Machine-learning estimates, not calculations

- P63/mmc Be(0001) on R-3m MgCN2(11-20): estimated r2SCAN+rVV10 (remark: this method failed a lab check: work of separation) work of separation 0.61 J/m²
- R32 Ni3S2(10-11) on Pnnm CuSe2(101): estimated r2SCAN+rVV10 work of separation 0.9 J/m²